# Approximate values from a learned model for possibly hypothetical materials (not first-principles results)

formula	functional	electron barrier [eV]
Ag(111)/MgF2(100) interface	ML-r2SCAN+rVV10 with HSE06 band edges	2.40
Cd(0001)/Li2O(111) interface	ML-r2SCAN+rVV10 with HSE06 band edges	4.73
Tl(0001)/ZnF2(100) interface	ML-r2SCAN+rVV10 with HSE06 band edges	0.25
W(110)/Ta2O5(100) interface	ML-r2SCAN+rVV10 with HSE06 band edges	1.14
Fe(110)/YF3(010) interface	ML-r2SCAN+rVV10 with HSE06 band edges	3.59
Ta(110)/PbWO4(101) interface	ML-r2SCAN+rVV10 with HSE06 band edges	1.28
Cu(001) on TiO2(101) (anatase structure)	ML-r2SCAN+rVV10 with HSE06 band edges	0.13
TiAl(101) on YTaO4(−111) (M′-fergusonite structure)	ML-r2SCAN+rVV10 with HSE06 band edges	1.32
Ir(111)/K-terminated KMgF3(001) interface	ML-r2SCAN+rVV10 with HSE06 band edges	6.16
Ni(111)/YAlO3(010) interface	ML-r2SCAN+rVV10 with HSE06 band edges	4.12
W(110)/corundum-structured Ga2O3(11−20) interface	ML-r2SCAN+rVV10 with HSE06 band edges	0.45
CuAu(101)/Li2O(111) interface	ML-r2SCAN+rVV10 with HSE06 band edges	5.21
Pt3Sn(111) on CaSnO3(001) (orthorhombic perovskite structure)	ML-r2SCAN+rVV10 with HSE06 band edges	1.31
Mg(0001)/BaO(001) interface	ML-r2SCAN+rVV10 with HSE06 band edges	0.64
Au(001)/CaF2(110) interface	ML-r2SCAN+rVV10 with HSE06 band edges	5.32
Mo(110)/LaScO3(001) interface	ML-r2SCAN+rVV10 with HSE06 band edges	1.69
Pb(001)/Sb2O3(100) interface	ML-r2SCAN+rVV10 with HSE06 band edges	1.16
TiN(001)/MgGa2O4(001) interface	ML-r2SCAN+rVV10 with HSE06 band edges	0.45
Cd(0001)/BaO-terminated BaZrO3(001) interface	ML-r2SCAN+rVV10 with HSE06 band edges	1.84
Ru(0001) on Ta3N5(110) (pseudobrookite structure)	ML-r2SCAN+rVV10 with HSE06 band edges	0.57
CuZn(110)/LaAlO3(11−20) interface	ML-r2SCAN+rVV10 with HSE06 band edges	1.59
Cd(0001)/YVO4(100) interface	ML-r2SCAN+rVV10 with HSE06 band edges	0.25
Ni(111)/TiO2-terminated BaTiO3(001) interface	ML-r2SCAN+rVV10 with HSE06 band edges	0.14
Os(0001) on Sc2O3(110) (bixbyite structure)	ML-r2SCAN+rVV10 with HSE06 band edges	2.42
Cr(110)/ZnTiO3(10−14) interface	ML-r2SCAN+rVV10 with HSE06 band edges	0.97
Li(110) on LiTaO3(10−10) (lithium niobate structure)	ML-r2SCAN+rVV10 with HSE06 band edges	0.42
Sb(0001)/ZnO(11−20) interface	ML-r2SCAN+rVV10 with HSE06 band edges	0.47
Al3Sc(111) on Ca-ended CaZrO3(010) (orthorhombic perovskite structure)	ML-r2SCAN+rVV10 with HSE06 band edges	1.15
Ni(111)/LaGaO3(120) interface	ML-r2SCAN+rVV10 with HSE06 band edges	2.49
Pd(001)/Zr-terminated CaZrO3(010) interface	ML-r2SCAN+rVV10 with HSE06 band edges	2.92
Cu(111)/Sr-terminated SrHfO3(101) interface	ML-r2SCAN+rVV10 with HSE06 band edges	2.64
Mg(0001)/Y2SiO5(−111) interface	ML-r2SCAN+rVV10 with HSE06 band edges	1.89